Surrogate-model predictions

According to estimated HSE06, the Lu-on-Hf substitution directly beside an interstitial C atom in monoclinic HfO2 (remark: shallow levels aren't counted) has a transition level above valence band (+3/0) of 3.07 eV.